BeH₆Sr₂ in No. 164 by ML-DFT-r2SCAN → m_h* 0.73 m₀
O₂₅Sr₁₀V₆ in No. 9 by ML-r²SCAN+rVV10 → m_h* 21.4 m₀
Na₄Np₂S₃Se₃ in No. 12 by ML-r²SCAN+rVV10 → m_h* 7.2 m₀
C₁₃H₆F₅P in No. 2 by ML-r²SCAN+rVV10 → m_h* 7.2 m₀
Ge₃Lu₂Nb₂O₂₁Si₃Zn₃ in No. 11 by ML-DFT-r2SCAN → m_h* 7.7 m₀
Bi₃S₁₂Sc₅ in No. 230 by ML-DFT-r2SCAN → m_h* 1.22 m₀
Ba₃MgO₉Sb₂ in No. 12 by ML-DFT-r2SCAN → m_h* 2.31 m₀
BaBi₂Cd₂O₈ in No. 150 by ML-DFT-r2SCAN → m_h* 5.4 m₀
IrRhSb₂Ti₂ in No. 6 by ML-DFT-r2SCAN → m_h* 0.99 m₀
FeNd₃O₈Ra₂ in No. 2 by ML-r²SCAN+U → m_h* 12.0 m₀
BaF₇NaZr in No. 62 by ML-DFT-r2SCAN → m_h* 19.6 m₀
AgKNd₂S₄ in No. 63 by ML-r²SCAN+rVV10 → m_h* 1.00 m₀
BrO₃SeTb in No. 62 by ML-r²SCAN+rVV10 → m_h* 3.5 m₀
H₂₄O₈Te₂₂ in No. 2 by ML-r²SCAN+rVV10 → m_h* 1.06 m₀
BaF₆Te in No. 14 by ML-DFT-r2SCAN → m_h* 5.3 m₀
C₁₁H₁₃BrN₂O₅S in No. 2 by ML-r²SCAN+rVV10 → m_h* 9.9 m₀